According to ML-HSE06, a RbKGa3(001) slab (I4/mmm, #139) (from the bulk band edges) has an IP of 2.06 eV.
According to ML-HSE06, the (110) surface of Ca2CeO4 (Pbam) (from the bulk band edges) has an IP of 5.07 eV.
At the ML-r²SCAN+rVV10 level, an Al4Ge2TeSe(103) slab (P4_122, #91) (from the bulk band edges) shows an IP of 5.19 eV.
At the ML-r²SCAN level, the (001) surface of Na3Mn4VO10 (I41/amd) (from the bulk band edges) shows an IP of 4.42 eV.
At the ML-HSE06 level, a C4H3BrN2(01-11) slab (P3_1, #144) (from the bulk band edges) shows an IP of 6.89 eV.
At the ML-r²SCAN+rVV10 level, a SrLaAuTe2S(011) slab (Cmcm, #63) (from the bulk band edges) shows an IP of 5.40 eV.
According to ML-r²SCAN, the (10-2) surface of Mg2CdSeS2 (P-1) (from the bulk band edges) has an IP of 6.45 eV.
At the ML-r²SCAN+rVV10 level, a CaGa4Se7(112) slab (Pmn2_1, #31) (from the bulk band edges) shows an IP of 6.19 eV.